Machine-learning estimates, not calculations

| compound | space group | case | method | remark | result |
|---|---|---|---|---|---|
| sapphire (Al2O3) | - | pair made of interstitial Be and interstitial Na | ML-HSE | shallow levels aren't counted | (+/-) thermodynamic transition level below the conduction band edge 0.6 eV |
| Cu2O | Pn-3m | Sr on Cu's site next to interstitial Fe | ML-estimated HSE | shallow levels aren't counted | (2+/+) thermodynamic transition level above the valence band edge 0.9 eV |
| monoclinic ZnGaInO4 | P2/m, #10 | pair made of Al incorporated on the Ga sublattice and Ge incorporated on the Zn sublattice, an ordered alloy | ML-predicted HSE | - | complex binding energy (neutral pair from neutral constituents, energy released on pairing) -0.02 eV |
| alpha-quartz SiO2 | P3221 | interstitial Na next to interstitial O | ML-estimated HSE | - | complex binding energy (Na_i^{+} + O_i^{0} → (Na_i-O_i)^{+}, energy released on pairing) 0.22 eV |
| GaN | - | pair made of interstitial C and a Ga self-interstitial | ML-HSE | - | complex binding energy (C_i^{0} + Ga_i^{3+} → (C_i-Ga_i)^{3+}, energy released on pairing) 1.46 eV |
| GaAs | - | pair made of a vacancy on the Ga sublattice and interstitial Ni | surrogate HSE | shallow levels aren't counted | (-/2-) thermodynamic transition level above the valence band edge 0.9 eV |
| orthorhombic HfO2 | Pca2_1, #29 | pair made of Nb incorporated on the Hf sublattice and Ta incorporated on the Hf sublattice | estimated HSE | - | complex binding energy (Nb_Hf^{-} + Ta_Hf^{+} → (Nb_Hf-Ta_Hf)^{0}, energy released on pairing) 0.34 eV |
| Nb | - | vacancy-assisted diffusion of substitutional Hf on Nb sites | ML-r²SCAN | - | migration barrier 1.03 eV |